Estimates, from a fitted model

Columns: ML-estimated bandgap [eV]; ML-estimated energy of formation [eV/atom]
Cd2.87Al0.13O4 [Fd-3m] 2.14 -1.20
HgZnS2 1.71 -0.59
RbSc0.08La0.92S2 3.67 -2.13
Cs2CaH4 4.62 -0.44
LaCuSiNO3 2.70 -2.39
GeS0.4Se0.6 1.33 -0.32
lithium magnesium borate 7.11 -2.83
Na2Sr3(SeO3)4 4.87 -1.97
Eu0.8Ca0.2Cd2P2 1.25 -0.74
Cu7.6Ag0.4SiS6 1.86 -0.37
RbZn1.9Mg0.1BBr2O3 5.93 -2.01
DyHo0.94Lu0.06O3 5.61 -3.88
Nb2Sn0.42Si0.58O6 2.64 -2.75
C0.8N0.2 3.22 0.20
K2In2.76Cr0.24AgSe6 1.62 -0.82
PbEu2S3 1.28 -1.84
Cs2PdI0.11Cl5.89 [Fm-3m] 2.01 -1.43
Te0.05S0.95 2.40 -0.01
As2Li4N7 3.95 -0.32
AgRh0.99Mn0.01O2 1.72 -0.70
Cu2Sb0.4Lu7.6O13 3.35 -3.30
EuSmTl0.1Cu0.9S3 [Pnma] 1.72 -1.91
RbAuSe2 1.40 -0.61
Ba3Sb4S9 2.02 -1.13